Estimated by a model fitted to DFT

Task: estimate the surrogate r²SCAN+rVV10 result for tetragonal CuAl$_{2}$(110) grown on orthorhombic Ca$_{3}$VN$_{3}$(010) (remark: this method failed a lab check: work of separation).
Answer: work of separation 1.59 J/m²

Q: What does surrogate r²SCAN+rVV10 give for Sc(0001)/WO$_{3}$(001) (remark: this method failed a lab check: a work of adhesion's change between two substrates)?
A: The work of separation is 4.02 J/m².

Q: What does surrogate r²SCAN+rVV10 give for monoclinic NbAs$_{2}$(001) grown on cubic La$_{2}$O$_{3}$(110) (remark: this method failed a lab check: work of separation)?
A: The work of separation is 1.32 J/m².

Task: estimate the surrogate r²SCAN+rVV10 result for orthorhombic CuSe$_{2}$(010) grown on orthorhombic AlGaN$_{2}$(100) [wurtzite (11-20)] (remark: this method failed a lab check: work of separation).
Answer: work of separation 0.62 J/m²

Q: What does surrogate r²SCAN+rVV10 give for tetragonal ZrAl$_{3}$(001) grown on A15 W(100)?
A: The work of separation is 4.35 J/m².

Q: What does surrogate r²SCAN+rVV10 give for P6/mmm TaB2(0001) on Fd-3m NdMg2(111)?
A: The work of separation is 3.74 J/m².

Q: What does surrogate r²SCAN+rVV10 give for cubic PdCu$_{3}$(111) grown on cubic La(100)?
A: The work of separation is 2.83 J/m².

Q: What does surrogate r²SCAN+rVV10 give for orthorhombic Ir$_{3}$Si$_{4}$(100) grown on tetragonal AgAuF$_{4}$(100) (remark: this method failed a lab check: work of separation)?
A: The work of separation is 3.93 J/m².

Task: estimate the surrogate r²SCAN+rVV10 result for B2 SmRh(110) grown on rhombohedral AlF$_{3}$(01$\bar{1}$2) (remark: this method failed a lab check: work of separation).
Answer: work of separation 1.09 J/m²

Q: What does surrogate r²SCAN+rVV10 give for Cmcm TiSi2(010) on Fm-3m Li2Se(111) (remark: this method failed a lab check: work of separation)?
A: The work of separation is 1.05 J/m².

Q: What does surrogate r²SCAN+rVV10 give for tetragonal CoPt(001) grown on orthorhombic Rh$_{2}$S$_{3}$(100) (remark: this method failed a lab check: work of separation)?
A: The work of separation is 2.74 J/m².

Task: estimate the surrogate r²SCAN+rVV10 result for cubic LaZn(110) grown on cubic ZrRu(100).
Answer: work of separation 4.04 J/m²

Task: estimate the surrogate r²SCAN+rVV10 result for Ru(0001)/Pb-terminated PbTiO$_{3}$(100) (remark: this method failed a lab check: a work of adhesion's change between two substrates).
Answer: work of separation 1.13 J/m²

Q: What does surrogate r²SCAN+rVV10 give for Ir(001)/Pd$_{2}$Si(11$\bar{2}$1) (remark: this method has passed no lab check, and failed one on pairs that react)?
A: The work of separation is 4.33 J/m².

Task: estimate the surrogate r²SCAN+rVV10 result for tetragonal TaAs(103) grown on monoclinic In$_{6}$S$_{7}$(100) (remark: this method failed a lab check: work of separation).
Answer: work of separation 0.8 J/m²

Q: What does surrogate r²SCAN+rVV10 give for cubic SrMg(100) grown on cubic ScPtSb(100) (remark: this method failed a lab check: work of separation)?
A: The work of separation is 1.74 J/m².

Task: estimate the surrogate r²SCAN+rVV10 result for hexagonal Ru(10$\bar{1}$0) grown on cubic AuZn(100).
Answer: work of separation 3.79 J/m²

Q: What does surrogate r²SCAN+rVV10 give for FeB-type TiB(001) grown on B1 KF(100) (remark: this method failed a lab check: work of separation)?
A: The work of separation is 0.81 J/m².

Task: estimate the surrogate r²SCAN+rVV10 result for Fm-3m ZrN(100) on Fd-3m Ge(100) (remark: this method failed a lab check: work of separation).
Answer: work of separation 1.68 J/m²

Task: estimate the surrogate r²SCAN+rVV10 result for hexagonal Ta$_{4}$AlC$_{3}$(0001) grown on cubic YbHg(100).
Answer: work of separation 2.9 J/m²

Task: estimate the surrogate r²SCAN+rVV10 result for Cmcm Ta3N5(001) on P-3m1 Tm2O2S(01-11).
Answer: work of separation 1.4 J/m²

Q: What does surrogate r²SCAN+rVV10 give for cubic antiperovskite Ca$_{3}$PN(100) grown on cubic ScN(100)?
A: The work of separation is 1.07 J/m².

Q: What does surrogate r²SCAN+rVV10 give for cubic Laves phase MgCu$_{2}$(100) grown on face-centered cubic Rh(111)?
A: The work of separation is 3.56 J/m².

Task: estimate the surrogate r²SCAN+rVV10 result for cubic TiC(100) grown on hexagonal MoC(10$\bar{1}$0).
Answer: work of separation 3.42 J/m²

Q: What does surrogate r²SCAN+rVV10 give for I4/mmm SnF4(001) on I4/mmm Ba2ZrO4(001)?
A: The work of separation is 0.42 J/m².

Q: What does surrogate r²SCAN+rVV10 give for Na(110)/TiO2-terminated BaTiO$_{3}$(001) (remark: this method failed a lab check: a work of adhesion's change between two substrates)?
A: The work of separation is 1.54 J/m².

Task: estimate the surrogate r²SCAN+rVV10 result for Pt$_{3}$Sn(111)/Al-terminated LiAlO$_{2}$(101) (remark: this method failed a lab check: a work of adhesion's change between two substrates).
Answer: work of separation 1.26 J/m²

Q: What does surrogate r²SCAN+rVV10 give for B2 NdCd(111) grown on full-Heusler Co$_{2}$FeAl(100)?
A: The work of separation is 3.25 J/m².

Q: What does surrogate r²SCAN+rVV10 give for cubic ThO$_{2}$(110) grown on orthorhombic perovskite NdScO$_{3}$(001)?
A: The work of separation is 1.69 J/m².

Q: What does surrogate r²SCAN+rVV10 give for Sc(0001)/NiSi(011) (remark: this method has passed no lab check, and failed one on pairs that react)?
A: The work of separation is 4.03 J/m².

Q: What does surrogate r²SCAN+rVV10 give for Immm RbO(011) on R-3m SnSb2Te4(0001)?
A: The work of separation is 0.33 J/m².

Q: What does surrogate r²SCAN+rVV10 give for Cmce Ba5Sb4(100) on R-3m Ba2PCl(10-14)?
A: The work of separation is 0.57 J/m².